compound	space group	method	vibrational free energy (50 K) [meV/atom]
KSr2AlGa4O10	C2/c	ML-r2SCAN	65
Mg3Y2Si3O12	Ia-3d	ML-r2SCAN	82
yttrium iron silicide (YFeSi)	P4/nmm	ML-r2SCAN	37
K2BaP4O12	I-4	ML-r2SCAN	88
Al-Ga-Pd compound AlGa2Pd15	Cmmm	ML-r2SCAN	27
Ta2CS	P-3m1	ML-r²SCAN+rVV10	55
CaCoGe2O6	C2/c	ML-r²SCAN+U	70
zinc copper fluoride (ZnCu7F16)	P-3m1	ML-r2SCAN	49